# Surrogate-model predictions for possibly hypothetical materials

- LaCeHg2Sb2O2 (space group R3m): ML-r2SCAN hole mass (in the ab plane) 2.1 m_e
- ClH₃Sr₂ (space group P3̄m1, trigonal): ML-r2SCAN hole mass (in the ab plane) 0.23 m_e
- Fr2BiI4 (space group I4/mmm): ML-r2SCAN+rVV10 hole mass (in the ab plane) 0.7 m_e
- Mg₈O₉ (space group R3̄m, rhombohedral): ML-r2SCAN hole mass (in the ab plane) 4 m_e
- FKO (space group P4₁2₁2, tetragonal): ML-r2SCAN hole mass (in the ab plane) 16 m_e
- I₈KYZn₂ (space group R3̄, rhombohedral): ML-r2SCAN+rVV10 hole mass (in the ab plane) 2.3 m_e
- AgAuCl₆K₂ (space group I4/mmm, tetragonal): ML-r2SCAN+rVV10 hole mass (in the ab plane) 0.3 m_e
- AgCaF₆La (space group P3, trigonal): ML-r2SCAN hole mass (in the ab plane) 20 m_e
- SSb₂Te₂ (space group R3̄m, rhombohedral): ML-r2SCAN+rVV10 hole mass (in the ab plane) 0.19 m_e
- Rb2NbOCl5 (space group I4mm): ML-r2SCAN+rVV10 hole mass (in the ab plane) 2.3 m_e
- P4Sb2O9 (space group P-3c1): ML-r2SCAN+U hole mass (in the ab plane) 1.6 m_e
- BiO₉Pu₂Rb₃ (space group P3̄m1, trigonal): ML-r2SCAN hole mass (in the ab plane) 3 m_e
- praseodymium oxysulfide (space group P3̄m1, trigonal): ML-r2SCAN hole mass (in the ab plane) 1.0 m_e
- HLaNaSb (space group P4/nmm, tetragonal): ML-r2SCAN hole mass (in the ab plane) 0.5 m_e
- AsBiCs₄Na₂ (space group P6̄m2, hexagonal): ML-r2SCAN+rVV10 hole mass (in the ab plane) 2.1 m_e
- AuCl₆NaRb₂ (space group I4/mmm, tetragonal): ML-r2SCAN+rVV10 hole mass (in the ab plane) 2.8 m_e